Machine-learning estimates, not calculations

1. hexagonal SrPd5(10-10) on an orthorhombic WP2(010) substrate: ML-r²SCAN+rVV10 separation work 2.94 J/m2
2. P-3m1 Mg3Sb2(0001) on R-3m YOF(01-12): ML-r²SCAN+rVV10 separation work 1 J/m2
3. hexagonal Ta2GaC(0001) on a tetragonal MoSi2(110) substrate: ML-r²SCAN+rVV10 separation work 4.95 J/m2
4. B35 CoSn(10-10) on a hexagonal Cd(10-10) substrate: ML-r²SCAN+rVV10 separation work 1.94 J/m2